Estimates for ideal, clean interfaces

ML-estimated r²SCAN+rVV10 predicts that Sr-terminated SrSnO3(010) (orthorhombic perovskite type) with a La(001) overlayer (remark: this method failed a lab check: a work of adhesion's change between two substrates) has an interfacial work of separation of 1.27 J m-2.